Estimates for ideal, clean interfaces

Fm-3m Ag(111) on P-31c Ti3O(0001)
functional: ML-r2SCAN+rVV10
interface separation energy: 3.5 J m-2

Fm-3m TaC(100) on Immm Na2PtO2(001)
functional: ML-r2SCAN+rVV10
remark: this method failed a lab check: work of separation
interface separation energy: 0.9 J m-2